RbZn2(BO3)Cl2 in R32, Co incorporated on the B sublattice by ML-r²SCAN with HSE06 band edges (remark: further charges may be stable) -> transition level above valence band (0/-1) 3.2 eV